Estimates for ideal, clean interfaces

[surrogate r²SCAN+rVV10] Pm-3m TiIr3 (100) on a Fm-3m RbI (100) substrate (remark: this method failed a lab check: work of separation): work of separation = 0.72 J/m²
[surrogate r²SCAN+rVV10] R-3m Y2C (0001) on a Fd-3m YPt2 (110) substrate: work of separation = 3.13 J/m²
[surrogate r²SCAN+rVV10] Fm-3m Co2FeAl(100) on I41/amd ScPO4(110) (remark: this method failed a lab check: work of separation): work of separation = 1.12 J/m²
[surrogate r²SCAN+rVV10] Pbca ZnAs (001) on a F-43m GaP (100) substrate: work of separation = 0.99 J/m²
[surrogate r²SCAN+rVV10] I-42d AgGaS2 (101) on a Pa-3 PtAs2 (110) substrate: work of separation = 1 J/m²
[surrogate r²SCAN+rVV10] P4/mmm BaNb4O6 (001) on a Pnma Pd3B (110) substrate: work of separation = 1.55 J/m²
[surrogate r²SCAN+rVV10] Pm-3m CoAl(111) on F-43m InP(111)B (remark: this method failed a lab check: work of separation): work of separation = 3.66 J/m²
[surrogate r²SCAN+rVV10] Ca (001)–La2O3 (0001) (A-type sesquioxide structure) interface (remark: this method failed a lab check: a work of adhesion's change between two substrates): work of separation = 1.07 J/m²
[surrogate r²SCAN+rVV10] P4/nmm Ta2Se(001) on R-3m KPrO2(10-14) (remark: this method failed a lab check: work of separation): work of separation = 0.42 J/m²
[surrogate r²SCAN+rVV10] P4/mmm MnPt(110) on R-3m Ge4As2Te7(0001) (remark: this method failed a lab check: work of separation): work of separation = 1.43 J/m²
[surrogate r²SCAN+rVV10] Al (001)–Sr-terminated SrSnO3 (010) (orthorhombic perovskite structure) interface (remark: this method failed a lab check: a work of adhesion's change between two substrates): work of separation = 1.43 J/m²
[surrogate r²SCAN+rVV10] I-4 Cu2ZnSnSe4 (100) on a Fd-3m Si (100) substrate: work of separation = 1.76 J/m²
[surrogate r²SCAN+rVV10] P6_3/mmc La (0001) on a P-3m1 PdTe2 (0001) substrate: work of separation = 2.42 J/m²
[surrogate r²SCAN+rVV10] R-3 Pd20Te7(01-12) on Pm-3m BaMoO3(100): work of separation = 1.49 J/m²
[surrogate r²SCAN+rVV10] Fddd TiSi2(010) on P63/mmc Hf(0001): work of separation = 3.83 J/m²
[surrogate r²SCAN+rVV10] Cd(0001) on B-ended YB2(0001) (aluminium diboride structure) (remark: this method has passed no lab check, and failed one on pairs that react): work of separation = 2.15 J/m²
[surrogate r²SCAN+rVV10] Cmcm TlI (010) on a P4_2/mnm ZnF2 (100) substrate: work of separation = 0.31 J/m²
[surrogate r²SCAN+rVV10] Pm-3m LaSn3(110) on Fm-3m Pt(111): work of separation = 3.08 J/m²
[surrogate r²SCAN+rVV10] C2/m Ni3Sn4 (20-1) on a Fm-3m Cu (110) substrate: work of separation = 2.48 J/m²
[surrogate r²SCAN+rVV10] P63/mmc Ti2GaN(0001) on Cmcm ZrSi(010): work of separation = 4.56 J/m²
[surrogate r²SCAN+rVV10] P4_2/nmc ZrO2 (100) on a P-4m2 AlInAs2 (100) [zincblende (110)] substrate: work of separation = 1 J/m²
[surrogate r²SCAN+rVV10] I4_1/amd YPO4 (100) on a Fm-3m SrF2 (111) substrate: work of separation = 1.05 J/m²
[surrogate r²SCAN+rVV10] P4/mbm Nb3B2 (100) on a P-3m1 HfTe2 (0001) substrate: work of separation = 1.51 J/m²
[surrogate r²SCAN+rVV10] R-3c Al2O3 (0001) on a F-43m InSb (111)A substrate: work of separation = 0.88 J/m²